Machine-learning estimates for real and hypothetical materials (not calculations).

TiNb2O3 (C2/m) by ML-r2SCAN, quasi-harmonic to first order => r2SCAN-calculated average linear thermal expansivity at room temperature 6.1 ppm/°C
La0.5Bi0.5Sc0.5In0.5O3/BiScO3 on Ba0.5Pb0.5Hf0.75Ti0.25O3(001) by an ML model of a dielectric-dependent hybrid + SOC (remark: this method failed a lab check) => conduction band step from La$_{0.5}$Bi$_{0.5}$Sc$_{0.5}$In$_{0.5}$O$_{3}$ to BiScO$_{3}$ -0.43 eV
orthorhombic Ir5 Rh1 Sc6(100) surface (Cmmm, #65) by ML-DFT (r2SCAN) => surface formation energy 2.03 J m⁻²
orthorhombic F6 Hg2 Pb1 (Cmce, #64) by ML-DFT (r2SCAN) => hole effective mass m$_{p}$* 2.89 m_e
β-(Al$_{x}$Ga$_{1-x}$)$_{2}$O$_{3}$ (x = 0.25)/β-(Al$_{x}$Ga$_{1-x}$)$_{2}$O$_{3}$ (x = 0.625) heterojunction on a ($\bar{2}$01) β-Ga$_{2}$O$_{3}$ substrate by an ML model of a dielectric-dependent hybrid + SOC (remark: this method failed a lab check) => valence band step from β-Al$_{1.25}$Ga$_{0.75}$O$_{3}$ to β-Al$_{0.5}$Ga$_{1.5}$O$_{3}$ 0.25 eV
hexagonal N1 Pt1 Re2 (P$\bar{6}$m2, #187) by ML-DFT (r2SCAN) => Drude plasma energy ħΩ_p 5.31 eV
hexagonal ZnO (zinc oxide) (P6$_{3}$mc, #186), Ce substituting for Zn (Ce$_\text{Zn}$), under the most favorable growth conditions for the defect by ML-r2SCAN with HSE06 band edges (remark: further charges may be stable) => formation energy (E$_{F}$ = E$_{g}$/2) -0.13 eV
orthorhombic Fe5 Ni1 Pt2(120) surface (Pbam, #55) by ML-DFT (r2SCAN) => work function Φ 4.65 eV